Machine-learning estimates, not calculations

Calculations on hexagonal WC(10$\bar{1}$0) on top of L12 HfIr$_{3}$(110) with ML-estimated r2SCAN+rVV10 yield a W$_{sep}$ of 5.3 J/m^2.
With ML-estimated r2SCAN+rVV10, we obtain for tetragonal NbPd$_{3}$(101) on top of trigonal SrGeTeO$_{6}$(11$\bar{2}$2) (remark: this method failed a lab check: work of separation) a W$_{sep}$ of 4.2 J/m^2.